A fitted model's guesses for known or invented materials.

ML-r²SCAN gives Y₆NiRu₅ (Immm, no. 71) an estimated band gap in the presence of spin-orbit coupling of 0.00 eV.
ML-HSE predicts that C5H12CdCl3N (Cm) has an estimated band gap in the presence of spin-orbit coupling of 5.57 eV.
ML-HSE gives Ra₁₂Hf₆Zr₅TiO₃₆ (P-3m1, no. 164) an estimated band gap in the presence of spin-orbit coupling of 4.35 eV.
ML-HSE predicts that In₂GaBSe₆ (C2/c, no. 15) has an estimated band gap in the presence of spin-orbit coupling of 1.66 eV.
ML-HSE predicts that CsC₃O₄F₅ (P2₁/c, no. 14) has an estimated band gap in the presence of spin-orbit coupling of 7.68 eV.
ML-HSE gives In₈Ga₂₃RhO₄₈ (P1, no. 1) an estimated band gap in the presence of spin-orbit coupling of 2.33 eV.
ML-HSE gives Si₃Sn₃Pd₂O₁₆ (Immm, no. 71) an estimated band gap in the presence of spin-orbit coupling of 2.63 eV.
ML-r²SCAN gives PdNi₂RhIr (P2₁/m, no. 11) an estimated band gap in the presence of spin-orbit coupling of 0.00 eV.
ML-HSEsol gives magnesium diphosphate (Mg₂P₂O₇) (Cc, no. 9) an estimated band gap in the presence of spin-orbit coupling of 7.29 eV.
ML-r²SCAN+rVV10 predicts that CaZrP₂ (R3m, no. 160) has an estimated band gap in the presence of spin-orbit coupling of 0.00 eV.
ML-HSE gives Ba₃ZnAlReO₉ (P6₃mc, no. 186) an estimated band gap in the presence of spin-orbit coupling of 3.37 eV.
ML-r²SCAN predicts that Lu₈Mg₁₆Zn₆InSn₂ (P-3m1, no. 164) has an estimated band gap in the presence of spin-orbit coupling of 0.00 eV.
ML-r²SCAN gives BiInWO6 (P312) an estimated band gap in the presence of spin-orbit coupling of 1.65 eV.
ML-r²SCAN+rVV10 predicts that CuNbPS₅ (P-1, no. 2) has an estimated band gap in the presence of spin-orbit coupling of 0.43 eV.
ML-r²SCAN+U gives InPWO6 (Ima2) an estimated band gap in the presence of spin-orbit coupling of 2.44 eV.
ML-r²SCAN gives Ti₂Ni₉Au (P4/mmm, no. 123) an estimated band gap in the presence of spin-orbit coupling of 0.00 eV.